Surrogate-model predictions

AuOF (No. 148)
functional: ML-DFT (r2SCAN)
vibrational free energy (100 K): 56 meV/atom